Machine-learning estimates, not calculations

Within ML-HSE06, the 1NN complex of substitutional Ca on the Hf site with Si substituting for O in ferroelectric orthorhombic HfO2 (remark: shallow levels aren't counted) is found to have a thermodynamic 0/-2 level above the valence band of 3.45 eV. Within ML-estimated HSE06, the first-neighbour pair formed by the Ni_i defect and Ag occupying one Si site in 4H-SiC (P63mc) is found to have a binding energy of the pair in charge state -2 of 1.25 eV. Within estimated HSE06, N substituting for O and As on the Zr sublattice side by side in monoclinic ZrO2 (P21/c) is found to have a binding energy for all-neutral constituents of 2.98 eV. Within estimated r2SCAN, substitutional Ag on the Si sublattice diffusing with a Si vacancy, q = -1 in silicon is found to have a kinetic barrier to long-range diffusion of 1.67 eV. Within ML-HSE06, copper on the zinc site next to an extra, interstitial potassium atom in wurtzite ZnO (remark: shallow levels aren't counted) is found to have a +1/0 level, VBM-referenced of 1.87 eV. The C_O-Sr_Al complex in α-Al2O3 (R-3c) was studied in surrogate HSE06, where its binding energy (positive if they attract) (C_O(-2) + Sr_Al(-1) → C_O–Sr_Al(-3)) equals -0.58 eV.